Machine-learning estimates, not calculations

* Hf3Si2(100) on top of monoclinic BiVO4(010): ML-r2SCAN+rVV10 (remark: this method failed a lab check: work of separation) work of separation 2.89 J/m²
* ZnGa2S4(100) on top of SrO(100): ML-r2SCAN+rVV10 work of separation 0.37 J/m²
* Fm-3m Au(111) on Fd-3m YNi2(100): ML-r2SCAN+rVV10 work of separation 3.06 J/m²
* BaAg5(0001) on top of Zr3Al3C5(0001): ML-r2SCAN+rVV10 work of separation 2.13 J/m²
* Ta(110) on TiO2(001) (anatase structure): ML-r2SCAN+rVV10 (remark: this method failed a lab check: a work of adhesion's change between two substrates) work of separation 2.7 J/m²
* Al(111) on top of BaHfN2(001): ML-r2SCAN+rVV10 (remark: this method failed a lab check: work of separation) work of separation 0.97 J/m²
* I4/mmm Hf3Te2(001) on Cmcm HfGe2(021): ML-r2SCAN+rVV10 work of separation 0.47 J/m²
* V2GaC(0001) on top of hexagonal NbN(10-10): ML-r2SCAN+rVV10 work of separation 4.79 J/m²
* W-terminated tungsten carbide-type WC(0001)/Hf(0001) interface: ML-r2SCAN+rVV10 (remark: this method has passed no lab check, and failed one on pairs that react) work of separation 4.66 J/m²
* P6/mmm NbAu2(10-10) on R-3c TeO3(01-12): ML-r2SCAN+rVV10 (remark: this method failed a lab check: work of separation) work of separation 7.06 J/m²
* NiSi2(110) on top of As(0001): ML-r2SCAN+rVV10 work of separation 0.54 J/m²
* Cmcm CaAg(001) on F-43m BAs(110): ML-r2SCAN+rVV10 (remark: this method failed a lab check: work of separation) work of separation 1.6 J/m²
* F-43m LiAlGe(110) on Fd-3m C(100): ML-r2SCAN+rVV10 work of separation 3.44 J/m²
* ThNiSn(110) on top of MgCl2(0001): ML-r2SCAN+rVV10 work of separation 0.34 J/m²
* TaTe4(100) on top of Ir(110): ML-r2SCAN+rVV10 work of separation 1.99 J/m²
* SiO2(001) (α-cristobalite type)/Au(001) interface: ML-r2SCAN+rVV10 (remark: this method failed a lab check: a work of adhesion's change between two substrates) work of separation 1.21 J/m²
* Pt2Si(112) on top of ScSi(111): ML-r2SCAN+rVV10 work of separation 2.85 J/m²
* P4/mmm NbRu(101) on Pmmn Ag3Sn(001): ML-r2SCAN+rVV10 work of separation 3.08 J/m²
* Th(100) on top of Li(110): ML-r2SCAN+rVV10 work of separation 1.31 J/m²
* P63/mmc Sm(0001) on I41/amd NbBO4(100): ML-r2SCAN+rVV10 (remark: this method failed a lab check: work of separation) work of separation 3.05 J/m²
* Hf5Si3(10-10) on top of CeO2(110): ML-r2SCAN+rVV10 (remark: this method failed a lab check: work of separation) work of separation 3.54 J/m²
* Nb(100) on top of CuBr(110): ML-r2SCAN+rVV10 (remark: this method failed a lab check: work of separation) work of separation 2.28 J/m²
* Pm-3m TiTc(100) on Pm-3m Sc3InN(100): ML-r2SCAN+rVV10 work of separation 4.95 J/m²
* TiO2(100) [P4_2/mnm] on top of trigonal La2O3(01-11): ML-r2SCAN+rVV10 work of separation 1.18 J/m²
* MgO2H2(0001) on top of GaAs(111)B: ML-r2SCAN+rVV10 work of separation 0.66 J/m²
* R-3m Sb(0001) on Pm-3n Nb3Pt(111): ML-r2SCAN+rVV10 work of separation 2.65 J/m²
* Pn-3m SiC2N4(110) on Fm-3m CeO2(110): ML-r2SCAN+rVV10 work of separation 0.58 J/m²
* Ta2Ni(101) on top of CuPN2(110): ML-r2SCAN+rVV10 (remark: this method failed a lab check: work of separation) work of separation 4.47 J/m²
* Mo5Si3(110) on top of CuAu(101): ML-r2SCAN+rVV10 work of separation 3.16 J/m²
* rutile-type OsO2(110)/Na(110) interface: ML-r2SCAN+rVV10 (remark: this method has passed no lab check, and failed one on pairs that react) work of separation 1.64 J/m²
* Al(111) on MgCO3(10−14) (calcite structure): ML-r2SCAN+rVV10 (remark: this method failed a lab check: a work of adhesion's change between two substrates) work of separation 0.37 J/m²
* R-3m PtCoO2(0001) on Im-3m Na(111): ML-r2SCAN+rVV10 work of separation 3.61 J/m²